tetragonal Ta5Mo4Zn in P4/mmm by ML-r2SCAN → magnitude of the spin polarization at the Fermi level 2 %